Machine-learning estimates, not calculations

{"compound": "film of hexagonal Sc5Ge3(10-11) on hexagonal Zr5Al3C(10-11)", "method": "ML-predicted r2SCAN+rVV10", "work of interfacial separation [J/m²]": 3.26}
{"compound": "film of cubic MgAg(100) on orthorhombic LaRh(111)", "method": "ML-predicted r2SCAN+rVV10", "work of interfacial separation [J/m²]": 1.85}
{"compound": "film of perovskite SrBiO3(010) on cubic ScNiSb(110)", "method": "ML-predicted r2SCAN+rVV10", "work of interfacial separation [J/m²]": 2.99}
{"compound": "film of hexagonal Ru(10-10) on rutile IrO2(100)", "method": "ML-predicted r2SCAN+rVV10", "work of interfacial separation [J/m²]": 3.52}
{"compound": "film of C15 LuIr2(100) on pyrochlore La2Sn2O7(100)", "method": "ML-predicted r2SCAN+rVV10", "remark": "this method failed a lab check: work of separation", "work of interfacial separation [J/m²]": 4.17}
{"compound": "film of orthorhombic HfSi(110) on tetragonal Cu2ZnGeS4(001)", "method": "ML-predicted r2SCAN+rVV10", "remark": "this method failed a lab check: work of separation", "work of interfacial separation [J/m²]": 1.34}
{"compound": "film of tetragonal Sr2ZnN2(001) on cubic CaS(100)", "method": "ML-predicted r2SCAN+rVV10", "work of interfacial separation [J/m²]": 1.46}
{"compound": "film of cubic Ba3SnO(100) on tetragonal CaO2(001)", "method": "ML-predicted r2SCAN+rVV10", "remark": "this method failed a lab check: work of separation", "work of interfacial separation [J/m²]": 2.61}
{"compound": "Cmcm TiSi2(001) on Immm RbO(011)", "method": "ML-predicted r2SCAN+rVV10", "remark": "this method failed a lab check: work of separation", "work of interfacial separation [J/m²]": 0.39}
{"compound": "film of zinc-blende AlSb(111)A on rhombohedral Cs2O(0001)", "method": "ML-predicted r2SCAN+rVV10", "work of interfacial separation [J/m²]": 0.35}
{"compound": "interface between K(110) and MoO3(100)", "method": "ML-predicted r2SCAN+rVV10", "remark": "this method failed a lab check: a work of adhesion's change between two substrates", "work of separation (WoS) [J/m²]": 2.19}
{"compound": "film of cubic V3Si(100) on tetragonal Ba2ZrO4(001)", "method": "ML-predicted r2SCAN+rVV10", "remark": "this method failed a lab check: work of separation", "work of interfacial separation [J/m²]": 1.57}
{"compound": "Cmcm HfSi2(010) on R-3m Sr2NBr(0001)", "method": "ML-predicted r2SCAN+rVV10", "remark": "this method failed a lab check: work of separation", "work of interfacial separation [J/m²]": 0.56}
{"compound": "film of fcc Rh(100) on rock-salt TmN(100)", "method": "ML-predicted r2SCAN+rVV10", "remark": "this method failed a lab check: work of separation", "work of interfacial separation [J/m²]": 2.77}
{"compound": "film of monoclinic HfSe3(001) on tetragonal Ba3SiO5(110)", "method": "ML-predicted r2SCAN+rVV10", "work of interfacial separation [J/m²]": 0.44}
{"compound": "film of fcc Pt(100) on hexagonal La(0001)", "method": "ML-predicted r2SCAN+rVV10", "work of interfacial separation [J/m²]": 4.83}